A fitted model's guesses for possibly hypothetical materials

crystal & space group & case & functional & remark & result \\
\hline
PtSn on ZnSe(001) & - & - & ML-r2SCAN & - & interfacial energy 1.03 J/m^2 \\
trigonal Sr$_{2}$Ni$_{4}$GaAl & P$\bar{3}$m1 & - & ML-r2SCAN & - & ΔE$_{f}$ -0.32 eV/atom \\
Ra3Y2O5Cl2 & I4/mmm & - & ML-r2SCAN & - & m$_{e}$* 0.44 m_0 \\
orthorhombic BeSiAs$_{2}$ & Pna2$_{1}$ & (010) slab, from the bulk band edges & ML-r2SCAN+rVV10 & - & E$_{vac}$ − E$_{VBM}$ 5.24 eV \\
orthorhombic Ho$_{2}$Ni$_{3}$B$_{6}$ & Cmmm & - & ML-r2SCAN & - & B$_{0}$ 201 GPa \\
amorphous 75TiO$_{2}$-22.5Ta$_{2}$O$_{5}$-2.5Nb$_{2}$O$_{5}$ (mol%) & - & - & ML-r2SCAN+rVV10 & a learned potential made the glass & formation energy -3.17 eV/atom \\
Ti24MnPd7S42O6 & R-3 & (21-34) surface & ML-RPBE & - & N adsorption energy (RPBE) 0.39 eV \\
amorphous 48.1P$_{2}$O$_{5}$-45.9TeO$_{2}$-5.9TiO$_{2}$ (mol%) & - & - & ML-r2SCAN+rVV10 & a learned potential made the glass & formation energy -1.91 eV/atom \\